Estimates for ideal, clean interfaces

Q: What does estimated r²SCAN+rVV10 give for V(110) deposited on SnO2(100) (rutile type) (remark: this method failed a lab check: a work of adhesion's change between two substrates)?
A: The interfacial cleavage energy is 5.22 J/m².